# A fitted model's guesses for materials that may not exist

FrBrF6 in R-3, rhombohedral was studied in ML-r²SCAN, where its α_e equals 11 Å³ per formula unit.
CdCaCuO3 in C2/m, monoclinic was studied in ML-HSE, where its α_e equals 10 Å³ per formula unit.
BaRbSF in P4/nmm, tetragonal was studied in ML-r²SCAN, where its α_e equals 11 Å³ per formula unit.
Within ML-HSE, RaCdCuO3 in C2/m, monoclinic is found to have an α_e of 13 Å³ per formula unit.
Within ML-r2SCAN+U and HSE06, Co2MnTa2O8 in C2/c, monoclinic is found to have an α_e of 19 Å³ per formula unit.
Within ML-HSE, RuSBr2 in Immm is found to have an α_e of 17 Å³ per formula unit.
BaVO2(PO4) in Cm, monoclinic was studied in ML-r²SCAN, where its α_e equals 14 Å³ per formula unit.
H2PaBr7 in C2/c, monoclinic was studied in ML-r²SCAN, where its α_e equals 35 Å³ per formula unit.